{"compound": "a-In0.95B0.05O1.15N0.24", "method": "ML-r²SCAN", "remark": "a learned potential made the glass", "zero-frequency dielectric constant": 17.5}
{"compound": "ErSb–6H-SiC (000-1) interface", "method": "ML-r²SCAN", "interfacial energy γ [J m-2]": 1.88}
{"compound": "C12H10MnN2O6", "space_group": "C2/c", "method": "ML-r²SCAN+rVV10", "estimated E_g [eV]": 1.64}
{"compound": "Mg3SnO2(PO4)2", "space_group": "Cc", "method": "ML-r²SCAN+rVV10", "formation energy per atom [eV atom⁻¹]": -2.68}
{"compound": "Pm-3m CsAu(100) on R3m MoS2(0001)", "method": "ML-r²SCAN+rVV10 with HSE06 band edges", "VBO (CsAu relative to MoS2) [eV]": 0.59}
{"compound": "a-ZrO2-GeO2-Al2O3 (molar ratio 76:19.8:4.2)", "method": "ML-r²SCAN+rVV10", "remark": "a learned potential made the glass", "gravimetric density [g/cm3]": 5.15}
{"compound": "Mg2FCl3", "space_group": "R-3m", "system": "Ga on Mg's site, in the growth that favours it most", "method": "ML-r²SCAN+rVV10 with HSE06 band edges", "remark": "further charges may be stable", "ΔH_f (E_F = E_VBM + E_g/2) [eV]": 1.04}
{"compound": "a-GeO2-In2O3 (molar ratio 83.7:16.3)", "method": "ML-r²SCAN+rVV10", "remark": "a learned potential made the glass", "gravimetric density [g/cm3]": 4.86}
{"compound": "ThV5B8", "space_group": "P-4m2", "method": "ML-r²SCAN", "resistivity ρ at 300 K [micro-ohm cm]": 26.0}
{"compound": "monolayer BiOBr/Al (100) interface", "method": "ML-r²SCAN+rVV10", "unrelaxed work of separation W_sep [J m-2]": 0.26}
{"compound": "a-SnO2-GeO2-ZnO (molar ratio 69:25:6)", "method": "ML-r²SCAN+rVV10", "remark": "a learned potential made the glass", "Young modulus [GPa]": 110}
{"compound": "amorphous Hf59Al15Zr15Y11 oxide", "method": "ML-r²SCAN+rVV10", "remark": "a learned potential made the glass", "gravimetric density [g/cm3]": 7.69}
{"compound": "Ni3Hg2S2", "space_group": "R-3m", "system": "(110) surface", "method": "ML-r²SCAN", "work function φ [eV]": 4.71}
{"compound": "Ra3Zr", "space_group": "Pnma", "system": "(110) surface plane", "method": "ML-r²SCAN", "work function φ [eV]": 2.30}
{"compound": "bilayer ReCl3 (space group 151)", "method": "ML-r²SCAN+rVV10", "remark": "this method failed a lab check", "work of separation [J m-2]": 0.219}
{"compound": "Zn0.5Mg0.5S0.125Se0.875/In0.8125Al0.1875As0.9375P0.0625 heterostructure on InP(110)", "method": "ML-HSE06 with spin–orbit coupling", "remark": "this method failed a lab check", "CBO (In0.8125Al0.1875As0.9375P0.0625 relative to Zn0.5Mg0.5S0.125Se0.875) [eV]": -0.50}
{"compound": "GaAs/Al0.4375Ga0.5625As0.5625P0.4375 heterostructure on AlAs(001)", "method": "ML-HSE06 with spin–orbit coupling", "remark": "this method failed a lab check", "VBO (GaAs relative to Al0.4375Ga0.5625As0.5625P0.4375) [eV]": 0.38}
{"compound": "CoV2F10·8H2O", "space_group": "P2_1/c", "method": "ML-HSE", "estimated E_g [eV]": 3.48}
{"compound": "largely disordered Ca on amorphous Al2O3 with 2 O/nm² between them", "method": "ML-r²SCAN", "remark": "a learned potential made the glass", "unrelaxed work of separation [J m-2]": 3.14}
{"compound": "MoSeO6", "space_group": "P2_1/c", "method": "ML-r²SCAN", "formation energy per atom [eV atom⁻¹]": -1.22}
{"compound": "Y4ZnHf2O12", "space_group": "P-1", "method": "ML-HSE", "estimated E_g [eV]": 3.25}
{"compound": "Ir (001)–Ta2C (0001) interface", "method": "ML-r²SCAN+rVV10", "remark": "this method failed a lab check", "work of separation [J m-2]": 6.59}
{"compound": "C7H8N2O8", "space_group": "Pc", "method": "ML-r²SCAN", "static dielectric constant": 4.56}
{"compound": "amorphous CaO-doped ZrO2 (11 mol% CaO)", "method": "ML-r²SCAN", "remark": "a learned potential made the glass", "zero-frequency dielectric constant": 22.8}